Estimates for ideal, clean interfaces

| compound | method | remark | work of separation [J/m^2] |
|---|---|---|---|
| rhombohedral Ti$_2$O$_3$(11$\bar{2}$0) on top of hexagonal La(0001) | estimated r2SCAN+rVV10 | - | 1.89 |
| CuZn(110) on KBr(110) | estimated r2SCAN+rVV10 | this method failed a lab check: a work of adhesion's change between two substrates | 0.37 |
| face-centered cubic Th(100) on top of tetragonal BaTe$_2$(101) | estimated r2SCAN+rVV10 | this method failed a lab check: work of separation | 2.35 |
| antifluorite Ir$_2$P(111) on top of cubic SrHg(111) | estimated r2SCAN+rVV10 | - | 2 |
| hexagonal Ti(0001) on top of tetragonal Mo$_2$B(101) | estimated r2SCAN+rVV10 | - | 5.23 |
| CsCl-type VTc(111) on top of monoclinic CuAl(001) | estimated r2SCAN+rVV10 | - | 4.54 |
| NaCl-type PaAs(100) on top of cubic CsPbBr$_3$(100) | estimated r2SCAN+rVV10 | this method failed a lab check: work of separation | 1.1 |
| cubic YZn(111) on top of rhombohedral AlF$_3$(10$\bar{1}$1) | estimated r2SCAN+rVV10 | this method failed a lab check: work of separation | 1.5 |
| face-centered cubic Th(100) on top of L12 ThRh$_3$(100) | estimated r2SCAN+rVV10 | - | 4.86 |
| Cmcm TaB(001) on P63/mmc Zr(10-11) | estimated r2SCAN+rVV10 | - | 4.73 |
| tetragonal CoSn$_2$(100) on top of Fe2P-type Pd$_2$Si(0001) | estimated r2SCAN+rVV10 | - | 2.37 |
| WC-type ZrTe(11$\bar{2}$0) on top of L12 NbRh$_3$(100) | estimated r2SCAN+rVV10 | - | 3.1 |